amorphous Zr18Se61S21 was studied in ML-r2SCAN (remark: a learned potential made the glass), where its static dielectric constant equals 13.

zirconium lutetium oxide glass (Zr$_{0.92}$Lu$_{0.08}$O$_{1.96}$) was studied in ML-r2SCAN (remark: a learned potential made the glass), where its static dielectric constant equals 23.

Within ML-r2SCAN, zirconium yttrium aluminum oxide glass (Y/(Zr+Y+Al) = 0.36, Al/(Zr+Y+Al) = 0.04) (remark: a learned potential made the glass) is found to have a static dielectric constant of 22.

silicon aluminum boron oxide glass (Si$_{0.85}$Al$_{0.08}$B$_{0.07}$O$_{1.925}$) was studied in ML-r2SCAN (remark: a learned potential made the glass), where its static dielectric constant equals 3.9.

amorphous Sn38Si35Zr19Al8 oxide was studied in ML-r2SCAN (remark: a learned potential made the glass), where its static dielectric constant equals 11.

aluminum phosphorus niobium oxide glass (P/(Al+P+Nb) = 0.24, Nb/(Al+P+Nb) = 0.06) was studied in ML-r2SCAN (remark: a learned potential made the glass), where its static dielectric constant equals 7.3.

Within ML-r2SCAN, IGTO glass (Ga:Sn:In = 42:38:20) (remark: a learned potential made the glass) is found to have a static dielectric constant of 14.

Within ML-r2SCAN, SiGaON glass (28.9 at.% Si, 7.7 at.% Ga, 51.3 at.% O and 12 at.% N) (remark: a learned potential made the glass) is found to have a static dielectric constant of 5.7.

amorphous Se43Si29In21Hf7 oxide was studied in ML-r2SCAN (remark: a learned potential made the glass), where its static dielectric constant equals 8.

zinc magnesium titanium oxide glass (Zn$_{0.79}$Mg$_{0.18}$Ti$_{0.03}$O$_{1.03}$) was studied in ML-r2SCAN (remark: a learned potential made the glass), where its static dielectric constant equals 12.

zinc boron silicon oxide glass (B/(Zn+B+Si) = 0.28, Si/(Zn+B+Si) = 0.24) was studied in ML-r2SCAN (remark: a learned potential made the glass), where its static dielectric constant equals 8.

Si-N-Y glass (25 at.% N and 5 at.% Y, balance Si, ρ = 2.488 g/cm³) was studied in ML-r2SCAN (remark: a learned potential made the glass), where its static dielectric constant equals 16.